Estimates, from a fitted model

# ML-estimated surface electron affinity [eV]; ML-estimated bandgap [eV]
Ca₂Ti₅F₂₄: 4.70 5.6
EuGeCo₂S₄: 4.29 1.2
CdInPSe (R3m): 4.25 1.4
triclinic Ta₄S₁₀ (P1̄): 4.90 0.9
AlO₂H₆SeBr₃: 2.39 4.8
orthorhombic B₀.₅Ga₀.₅N (Fmm2): 2.53 4.7
RbPd: 1.79 1.6
Pr₂Sn₃O₈: 2.42 3.4
cubic CH₆NGeBr₃ (Pm3̄m): 3.33 2.7
H₈AuC₂O₂ClN₄: 3.88 3.2
orthorhombic selenium monoxide (Pnma): 4.18 3.2
iron(III) sulfide: 4.41 0.8
Al₁.₂₇Cd₀.₇₃N₂: 3.23 3.1
SnCl₃ON₂F₅: 4.58 3.3
RbCu: 1.93 2.1
GeH₆CI₃N: 3.76 1.6